# Estimates from a network trained on simulations for possibly hypothetical materials

Tl on 4H-SiC(0001) | ML-r2SCAN with HSE06 band edges (remark: this method failed a lab check) | ΦBn: 1.1 eV
NiAs2/InGaAs2 (001) interface | ML-r2SCAN with HSE06 band edges (remark: this method failed a lab check) | ΦBn: 0.1 eV
ScSi/F-terminated diamond (110) interface | ML-r2SCAN with HSE06 band edges (remark: this method failed a lab check) | ΦBn: 0.8 eV
PdAs2/AlGaN2 (0001) interface | ML-r2SCAN with HSE06 band edges (remark: this method failed a lab check) | ΦBn: 1.5 eV
Ni2Si/AlGaN2 (10-10) interface | ML-r2SCAN with HSE06 band edges (remark: this method failed a lab check) | ΦBn: 1.8 eV
ScRh/AlAs (110) interface | ML-r2SCAN with HSE06 band edges (remark: this method failed a lab check) | ΦBn: 0.7 eV
Nb3Ir/Ge (111) interface | ML-r2SCAN with HSE06 band edges (remark: this method failed a lab check) | ΦBn: 0.5 eV
Hf5Sn3/AlGaAs2 (001) interface | ML-r2SCAN with HSE06 band edges (remark: this method failed a lab check) | ΦBn: 0.8 eV